Values estimated by a neural network (not simulated directly)

With ML-r2SCAN on a learned potential's paths, we obtain for vacancy-mediated N self-diffusion in V3HgN [Cmcm] (path: the easiest) a migration energy ΔEm of 2.43 eV.
Calculations on vacancy-mediated Ir self-diffusion in WIr7 [P-6m2] (path: the easiest) with ML-r2SCAN on a learned potential's paths yield a migration energy ΔEm of 2.59 eV.
With ML-r2SCAN on a learned potential's paths, we obtain for S hopping between interstitial positions in TiS2 [Cmce] (path: the easiest) a migration energy ΔEm of 0.53 eV.
Calculations on vacancy-mediated Sc self-diffusion in Sc3SbO7 [Cmcm] (ion charge: 3, path: the easiest) with ML-r2SCAN on a learned potential's paths yield a migration energy ΔEm of 2.18 eV.
Calculations on Ag hopping between interstitial positions in AgHg2AlS4 [Pmn2_1] (ion charge: 1, path: the easiest) with ML-HSE06 on a learned potential's paths yield a migration energy ΔEm of 0.21 eV.
Calculations on vacancy-mediated Pb self-diffusion in CaPb2TeO6 [C2/c] (ion charge: 2, path: the easiest) with ML-r2SCAN on a learned potential's paths yield a migration energy ΔEm of 1.92 eV.
With ML-HSE06 on a learned potential's paths, we obtain for F migration by the interstitial mechanism in KIn(BF4)2 [Pc] (charge: -1, path: the easiest) a migration energy ΔEm of 0.19 eV.
Calculations on Ag migration by the interstitial mechanism in BaAg6Cl12 [R-3] (path: the easiest) with ML-r2SCAN+rVV10 on a learned potential's paths yield a migration energy ΔEm of 0.35 eV.
Calculations on vacancy-mediated Ag self-diffusion in Ag2O2 [P6_3/mmc] (ion charge: 1, path: the easiest) with ML-HSE06 on a learned potential's paths yield a migration energy ΔEm of 0.49 eV.
Calculations on Ba hopping between interstitial positions in BaWO4 [Pmma] (ion charge: 2, path: the easiest) with ML-r2SCAN on a learned potential's paths yield a migration energy ΔEm of 0.92 eV.
Calculations on vacancy-mediated S self-diffusion in Ra4SnS5 [I4] (ion charge: -2, path: the easiest) with ML-HSE06 on a learned potential's paths yield a migration energy ΔEm of 0.97 eV.
With ML-r2SCAN on a learned potential's paths, we obtain for vacancy-mediated Cr self-diffusion in ZrCrSe [Pnma] (path: the easiest) a migration energy ΔEm of 1.53 eV.
Calculations on vacancy-mediated In self-diffusion in In3O4F [Cc] (ion charge: 1, path: the easiest) with ML-r2SCAN on a learned potential's paths yield a migration energy ΔEm of 1.52 eV.
With ML-r2SCAN on a learned potential's paths, we obtain for O migration by the vacancy mechanism in C12H13N5O2S [P-1] (charge: -2, path: the easiest) a migration energy ΔEm of 1.08 eV.
Calculations on Al migration by the vacancy mechanism in InAlSb2 [P-4m2] (charge: 3, path: the easiest) with ML-HSE06 on a learned potential's paths yield a migration energy ΔEm of 1.83 eV.
Calculations on vacancy-mediated Ir self-diffusion in Sc4Zn3Co5Ir2 [R3m] (path: the easiest) with ML-r2SCAN on a learned potential's paths yield a migration energy ΔEm of 2.11 eV.
With ML-HSE06 on a learned potential's paths, we obtain for vacancy-mediated Si self-diffusion in KSi2As3 [C2/c] (ion charge: 2, path: the easiest) a migration energy ΔEm of 0.76 eV.
With ML-r2SCAN+rVV10 on a learned potential's paths, we obtain for vacancy-mediated Ge self-diffusion in PbGe3As4 [Pm-3m] (ion charge: 2, path: the easiest) a migration energy ΔEm of 0.97 eV.
Calculations on Pt hopping between interstitial positions in Mg8Pt2Zn [Immm] (path: the easiest) with ML-r2SCAN on a learned potential's paths yield a migration energy ΔEm of 0.87 eV.
With ML-r2SCAN on a learned potential's paths, we obtain for vacancy-mediated Cu self-diffusion in Cu3AgSb3Se4O4 [Pmm2] (path: the easiest) a migration energy ΔEm of 0.50 eV.
Calculations on Si hopping between interstitial positions in MnSi2 [P4/mmm] (path: the easiest) with ML-r2SCAN on a learned potential's paths yield a migration energy ΔEm of 0.72 eV.
With ML-r2SCAN on a learned potential's paths, we obtain for Ga hopping between interstitial positions in In3GaS6 [I4_1/amd] (ion charge: 2, path: the easiest) a migration energy ΔEm of 0.96 eV.
Calculations on vacancy-mediated S self-diffusion in Y2Mg3Zn3S10 [P4_2/mmc] (ion charge: -2, path: the easiest) with ML-r2SCAN+rVV10 on a learned potential's paths yield a migration energy ΔEm of 0.81 eV.
Calculations on vacancy-mediated Al self-diffusion in AlGaO3 [P2_1/m] (ion charge: 3, path: the easiest) with ML-HSE06 on a learned potential's paths yield a migration energy ΔEm of 1.92 eV.